Crystal; Symmetry; System; Functional; Remark; Result
interface of AlGaAs (25% Al) with AlP (substrate: InP(001)); -; -; ML-HSE06 + spin-orbit coupling; this method failed a lab check; valence band step from AlP to Al0.25Ga0.75As 0.7 eV
interface of β-(Al0.375Ga0.625)2O3 with β-(Al0.75In0.25)2O3 (substrate: β-Ga2O3(−201)); -; -; an ML model of a dielectric-dependent hybrid + spin-orbit coupling; this method failed a lab check; conduction band step from β-Al0.75Ga1.25O3 to β-Al1.5In0.5O3 0.4 eV
W9Hf3Tm; No. 70; -; ML-DFT-r2SCAN; 4f levels left out; predicted energy band gap 0.0 eV
GeO2; No. 141; germanium vacancy, at the chemical potential limit most favorable to the defect; ML-r²SCAN with HSE06 band edges; further charges may be stable; defect formation enthalpy with the Fermi energy at midgap 7.8 eV
BaGeSiO5; No. 19; carriers: electrons; ML-HSE06 with spin-orbit coupling where it matters, over all directions; -; CBM effective mass 0.5 m_e
interface of Sr0.5Pb0.5Zr0.75Sn0.25O3 with SrSn0.75Ti0.25O3 (substrate: LaInO3(001)); -; -; an ML model of a dielectric-dependent hybrid + spin-orbit coupling; this method failed a lab check; conduction band step from Sr0.5Pb0.5Zr0.75Sn0.25O3 to SrSn0.75Ti0.25O3 -0.6 eV
Tl(PO3)3·3H2O; No. 148; -; ML-r²SCAN+rVV10; -; CBM effective mass 1.0 m_e
CrNiGe2Te10Au2; No. 6; migration of the germanium interstitial, path: the easiest; ML-r²SCAN on a learned potential's paths; -; migration barrier 0.5 eV
Cd (0001) on a CaWO4 (112) substrate; -; -; ML-r²SCAN+rVV10; this method failed a lab check; separation work 0.4 J/m^2
Ag3NbS4; P-43m; As on S's site, in the growth that favours it most; ML-r²SCAN+rVV10 with HSE06 band edges; further charges may be stable; defect formation enthalpy with the Fermi energy at midgap 1.8 eV
Ti4LaYb3O12; No. 6; -; ML-r²SCAN+U; -; bulk modulus 181 GPa
Cr2Rb3H9; No. 194; -; ML-DFT-r2SCAN; -; m_h 48 m_e